Machine-learning estimates, not calculations

At the ML-predicted r2SCAN+rVV10 level, I4/mmm MoSi2(101) on Fddd TiSi2(001) shows an ideal work of separation of 3.18 J/m².
According to ML-predicted r2SCAN+rVV10, cubic ScSb(100) with a tetragonal Zr3Te(100) overlayer has an ideal work of separation of 1.71 J/m².
At the ML-predicted r2SCAN+rVV10 level, Pm-3m VRh3(110) on Pm-3m ScPt(110) shows an ideal work of separation of 3.86 J/m².
According to ML-predicted r2SCAN+rVV10, I4/mmm WSi2(001) on Pm-3m VIr3(111) has an ideal work of separation of 4.72 J/m².
At the ML-predicted r2SCAN+rVV10 level, hexagonal Mg(10-10) with a cubic HfW2(110) overlayer shows an ideal work of separation of 2.95 J/m².
At the ML-predicted r2SCAN+rVV10 level, tetragonal ScVO4(100) with a tetragonal PdHg(110) overlayer (remark: this method failed a lab check: work of separation) shows an ideal work of separation of 0.53 J/m².
According to ML-predicted r2SCAN+rVV10, orthorhombic ScAlN2(100) [wurtzite (11-20)] with a rhombohedral InF3(0001) overlayer has an ideal work of separation of 1.42 J/m².
At the ML-predicted r2SCAN+rVV10 level, perovskite LaLuO3(001) with a tetragonal Mo3B2(201) overlayer (remark: this method failed a lab check: work of separation) shows an ideal work of separation of 2.19 J/m².
According to ML-predicted r2SCAN+rVV10, rhombohedral Sb(01-15) with a cubic NdSe(100) overlayer has an ideal work of separation of 0.97 J/m².
At the ML-predicted r2SCAN+rVV10 level, the LiCl(001)–Na(110) interface (remark: this method failed a lab check: a work of adhesion's change between two substrates) shows an ideal work of separation of 0.25 J/m².
According to ML-predicted r2SCAN+rVV10, Fm-3m Pt(100) on Pa-3 FeS2(100) (remark: this method failed a lab check: work of separation) has an ideal work of separation of 2.81 J/m².
At the ML-predicted r2SCAN+rVV10 level, marcasite-type OsSb2(010) with a L21 Co2MnAl(100) overlayer (remark: this method failed a lab check: work of separation) shows an ideal work of separation of 2.63 J/m².
At the ML-predicted r2SCAN+rVV10 level, trigonal Er2O2Se(01-11) with a tetragonal HfO2(001) overlayer shows an ideal work of separation of 1.06 J/m².
According to ML-predicted r2SCAN+rVV10, fcc Rh(111) with a β-Mo2N(101) overlayer has an ideal work of separation of 5 J/m².
According to ML-predicted r2SCAN+rVV10, cubic CoSi2(110) with a hexagonal La(0001) overlayer has an ideal work of separation of 3.34 J/m².
According to ML-predicted r2SCAN+rVV10, the MoB2(01−12)–Ru(0001) interface (remark: this method has passed no lab check, and failed one on pairs that react) has an ideal work of separation of 4.31 J/m².
According to ML-predicted r2SCAN+rVV10, orthorhombic PtGe(001) with a cubic TmAu(110) overlayer has an ideal work of separation of 2.74 J/m².
At the ML-predicted r2SCAN+rVV10 level, I4/mcm CoSn2(110) on Fdd2 PdF4(010) (remark: this method failed a lab check: work of separation) shows an ideal work of separation of 4.52 J/m².
According to ML-predicted r2SCAN+rVV10, Fd-3m YPt2(111) on P6/mmm ThNi2(10-11) has an ideal work of separation of 3.26 J/m².
According to ML-predicted r2SCAN+rVV10, Fm-3m CoSi2(111) on P63/mmc Dy(0001) has an ideal work of separation of 3.93 J/m².
At the ML-predicted r2SCAN+rVV10 level, hexagonal PdTe(10-10) with a hexagonal Mg(0001) overlayer shows an ideal work of separation of 1.32 J/m².
According to ML-predicted r2SCAN+rVV10, rhombohedral KLaO2(10-14) with a monoclinic ZrSe3(001) overlayer has an ideal work of separation of 0.47 J/m².
At the ML-predicted r2SCAN+rVV10 level, P4/mmm TiAlN2(001) [rock salt (100)] on P-3m1 La2O2S(0001) (remark: this method failed a lab check: work of separation) shows an ideal work of separation of 1.46 J/m².
According to ML-predicted r2SCAN+rVV10, TiSi2(111) [Fddd] with a hexagonal TaS2(0001) overlayer has an ideal work of separation of 0.88 J/m².